Approximate values from a learned model for possibly hypothetical materials (not first-principles results).

With ML-r²SCAN, we obtain for Pd₁₂Al₃Zn (P4/mmm, #123) a 550 nm reflectance of 65.6 %.
Calculations on Ce3SbSe2 (P-3m1) with ML-r2SCAN+rVV10 yield an interband part of Im ε(ω) at a photon energy of 0.5 eV of 28.7.
Calculations on BaCaPF (P4/nmm) with ML-r2SCAN+SOC yield a valence-band linear Rashba/Dresselhaus spin-splitting coefficient of 0.0000 eV Å.
Calculations on La₂Rh₃AuSn₄ (P4̄m2, #115) with ML-r²SCAN yield an interband part of Im ε(ω) at a photon energy of 3 eV of 8.5.
With ML-r2SCAN+U, we obtain for SrCo₂V₂O₈ (I4₁cd, #110) an arithmetic mean of the phonon frequencies of 368 1/cm.
With ML-r²SCAN, we obtain for MgZnGa (Pnma, #62) an interband part of Im ε(ω) at a photon energy of 1 eV of 26.9.
Calculations on a film of Ca₃SnO (110) on SrBiO₃ (010) with ML-r2SCAN+rVV10 yield an interface dipole potential step ΔV of -1.91 eV.
With ML-r²SCAN, we obtain for ZnAl₃ (Cmcm, #63) a T_Debye of 394 K.
With ML-r²SCAN, we obtain for Ca₁₁Os₄O₂₄ (C2/c, #15) a mean-field transition temperature T_MF of 126 K.
Calculations on Sr₂GaSbO (P2₁/m, #11) (temperature: 300 K) with ML-r2SCAN+rVV10 yield a lattice contribution to the thermal diffusivity of 2.32 mm²/s.
With ML-r²SCAN, we obtain for LiSmSn₂ (Cmcm, #63) a density of electronic states at ε_F of 0.267 per eV per atom.
With ML-r²SCAN, we obtain for Dy₃AgSiS₇ (P6₃, #173) (temperature: 300 K) a median τ_ph (heat carriers) of 12.2 ps.
With ML-r2SCAN+rVV10, we obtain for CsLuZnTe₃ (Cmcm, #63) (temperature: 300 K) a Wigner coherence term as a percentage of total κ_L of 6.0.
Calculations on HgLa₃RhTe₆ (R3̄c, #167) with ML-r2SCAN shifted to the HSE06 gap yield a photon energy at which the direct absorption coefficient reaches 10 μm⁻¹ of 1.49 eV.
With ML-r2SCAN+rVV10, we obtain for I4/mmm Ba4As2O(001) on Cmcm Ta3N5(001) an interface dipole potential step ΔV of -0.75 eV.
Calculations on As incorporated on the Se sublattice (As_Se) in MgBeSe₂ (R3m, #160) with ML-r2SCAN, against HSE06's band edges yield a min(E_T − E_V, E_C − E_T) for the deepest defect level of 1.37 eV.